Ba$_{3}$SrSn$_{2}$As$_{4}$ [P$\bar{4}$m2] / ML-r²SCAN+rVV10 shifted to the HSE06 gap / refractive index at 589 nm 3.6